We used a machine-learned model to estimate what the named method would give for every value below; these are not calculations or measurements. Some random noise has been added.

Checked the estimated HSE06 interstitial detachment energy (cost of moving the added interstitial far from the cluster, all species neutral) for interstitial Co attached to a vacant site bordered by three Bi in substitutional positions in Si (Fd-3m) and got about 1.42 eV.
Estimated r2SCAN | the Ti5Ge3/SiGe(110) interface with interstitial vanadium (remark: an idealized interface) | segregation energy (negative when the best interface site is more stable than a site inside the semiconductor) | -1.72 eV
For NiAl(110) on Ta2C(01-12) (anti-CdI2 structure) with 5.9e14 N atoms per square centimetre trapped beneath the film (remark: not checked against measurements), we find the estimated r2SCAN relaxed separation work (lower of the values for leaving the impurity on the film or on the substrate) to be 1.2 J/m².
Modelling the 1NN complex of a single Pt adatom with a single S adatom in monolayer MoTe2 with estimated HSE06, one finds that the defect binding energy (pair and separate parts all uncharged, positive means bound) is 2.0 eV.
